ML estimates for real and hypothetical materials:

AlBa electrode on a-ZrO2, interfacial oxygen 2 nm⁻² by ML-DFT (r2SCAN) (remark: a learned potential made the glass; this method failed a lab check) → effective workfunction Φ_eff 3.51 eV
SON6 (Pnma), (001) surface by ML-r²SCAN+rVV10 → ionization potential 7.55 eV
O2 Sn1 (P4_2/mnm, no. 136), Ge atom occupying a Sn lattice site by ML-hybrid DFT (HSE06) (remark: further charges may be stable) → (0/+) thermodynamic transition level above the valence band edge 0.32 eV
Se0.37Zr0.32Ag0.31 glass by ML-r²SCAN+rVV10 (remark: a learned potential made the glass) → elastic modulus (E) 59 GPa
Cu3Au(111) on a HfSi(111) (FeB type) substrate by ML-r²SCAN+rVV10 (remark: this method failed a lab check) → work of separation 2.87 J m⁻²
β-Al1.25Ga0.75O3/β-Al0.5Ga1.5O3 on β-Al0.5In0.25Ga1.25O3(001) by an ML model of a dielectric-dependent hybrid+SOC (remark: this method failed a lab check) → conduction band offset Ec(β-Al0.5Ga1.5O3) − Ec(β-Al1.25Ga0.75O3) -0.72 eV
RuAl(110) on a LiTaO3(10−10) (lithium niobate type) substrate by ML-r²SCAN+rVV10 (remark: this method failed a lab check) → work of separation 1.33 J m⁻²
C2 Co1 Mn4 N2 Ti1 (P1, no. 1) by ML-DFT (r2SCAN) → estimated energy gap 0.00 eV